ML estimates for real and hypothetical materials:

Within ML-r2SCAN+rVV10 with HSE06 band edges, Fm-3m PbS(100) on I41/a BaMoO4(001) is found to have a valence band offset E_v(PbS) − E_v(BaMoO₄) of 3.75 eV. orthorhombic Al₄CO₄(110) on a rhombohedral KLaO₂(0001) substrate was studied in ML-r2SCAN+rVV10 with HSE06 band edges, where its valence band offset E_v(Al₄CO₄) − E_v(KLaO₂) equals -2.49 eV.